Please note that all values here are machine-learned estimates of the indicated method's results, not actual calculations or measurements. Some random noise has been added.

The segregation energy (dopant energy at the best interface site minus that inside the semiconductor) that ML-predicted r2SCAN assigns to the PtGe2 (CaCl2 type)/Ge(111) interface with one Nb atom in an interstitial position (remark: an idealized interface) is about -3.15 eV.
Within the ML-predicted r2SCAN approximation, the work of separation for the Cu(001)/V2C(111) (ζ-Fe2N structure) stack with 13.5 atoms of Zr per square nanometre between the layers (remark: not checked against measurements) takes the value 3.09 J/m².
According to ML-predicted r2SCAN, the minimum segregation energy (interface minus semiconductor interior, at the most favourable site) for a single Fe interstitial at an interface site in the Ni2Ge/Ge(001) stack (remark: an idealized interface) equals -3.0 eV.
For Ti at a site normally held by Zn and Mn at an interstitial site in adjacent positions in the ZnO lattice, ML-predicted HSE06 gives the binding energy (cost of moving the two defects far apart, all species neutral) as 0.7 eV.
The segregation energy per dopant atom obtained with ML-predicted r2SCAN for an extra Na atom between lattice sites at the amorphous HfO2/Si3Ge(001) interface (remark: an idealized interface; a learned potential made the glass) is -3.74 eV.
Using ML-predicted HSE06, we find that the neutral-pair binding energy (positive when the pair is more stable than its separate neutral parts) for Ge (Fd-3m) containing the Cl_Ge substitutional defect and the Zn_Ge substitutional defect as nearest neighbours is 1.67 eV.
Going by ML-predicted r2SCAN, the relaxed separation energy per unit area for an interface holding C at 0.17 monolayer coverage between Cu(111) and MoO2(010) (tugarinovite structure) (remark: not checked against measurements) should be about 1.1 J/m2.
Within ML-predicted r2SCAN, the bulk-to-interface segregation energy for substitutional Mg in the interfacial region of amorphous TiO2/Si(001) (remark: an idealized interface; a learned potential made the glass) comes to -3.1 eV.
Entry for the 1NN complex of Cu on the Zr sublattice with substitutional W on the Zr site in zircon, ZrSiO4: ML-predicted HSE06 complex binding energy (sum of the two neutral formation energies minus that of the neutral pair) = 2.68 eV.
With the ML-predicted r2SCAN functional, the segregation energy (final minus initial energy as the dopant leaves the semiconductor interior for the best interface site) for the amorphous Y2O3/SiGe(001) interface with an interstitial B atom (remark: an idealized interface; a learned potential made the glass) works out to -1.77 eV.
Q: What is the ML-predicted r2SCAN relaxed separation work (lower of the values for leaving the impurity on the film or on the substrate) for the Sn(100)/C-ended tungsten carbide-type WC(0001) junction incorporating 1.0e15 Si atoms per square centimetre (remark: not checked against measurements)? A: 1.05 J/m².
